# Predictions of a model fitted to DFT for materials that may not exist (not simulated directly)

Compound & Space group & System & Method & Remark & Result \\
\hline
Mn2FeGa & Fm-3m & Fe and Ga on each other's sites, charge: 0 & ML-DFT-r2SCAN & - & energy to exchange two nearby atoms 0.4 eV \\
C10H12O3 & P-1 & - & ML-DFT-HSE06 & - & estimated band gap 4.3 eV \\
Sc(HCO2)3 & Pmn21 & - & ML-DFT-r2SCAN & without LO-TO splitting & highest zone-center phonon 3346 cm⁻¹ \\
SrP(10-10) covered by Ba3SiO5(110) & - & - & ML-r2SCAN+rVV10 & this method failed a lab check & work of separation 1.2 J/m² \\
face-centered cubic Pd & - & isolated Rh solute atom & ML-DFT-r2SCAN & - & heat of solution from its element 0.2 eV \\
TmRbTe2O8 & #15 & - & ML-DFT-HSE06 & 4f levels left out & estimated band gap 3.8 eV \\
Y3Ag3Ga8 & #123 & - & ML-DFT-r2SCAN & - & shear modulus 43 GPa \\
bilayer PdYS & - & - & ML-r2SCAN+rVV10 & this method failed a lab check & work of separation 0.42 J/m² \\
C22H10F6 & #2 & - & ML-r2SCAN+rVV10 & - & estimated band gap 2.6 eV \\
crystalline Ta3MoN4 on amorphous ZrO2 & - & - & ML-DFT-r2SCAN & a learned potential made the glass & unrelaxed work of separation 1.4 J/m² \\
Mn2VGeMo2N3 & #187 & - & ML-DFT-r2SCAN & - & bulk modulus 207 GPa \\
Na4MgIn2Se6 & #5 & at 300 K & ML-DFT-r2SCAN & - & isotopically pure lattice thermal conductivity 0.9 W/(m K) \\